Output of a DFT surrogate (not calculations)

[ML-HSE06 on a learned potential's paths] Na2Ti6O13 (space group C2/m), vacancy-mediated O self-diffusion, ion charge: 2, path: the easiest: barrier height for migration = 0.7 eV
[ML-r²SCAN] Au2Sc4SiS5 (space group P2/m): estimated band gap = 0.0 eV
[ML-r²SCAN] Mg on AlSb(110): specific interfacial energy = 0.2 J m-2
[ML-r²SCAN] AgGaTeSe (space group I212121): mean κ_lat at 300 K with no phonon–isotope scattering (r2SCAN phonon BTE) = 0.7 W/m-K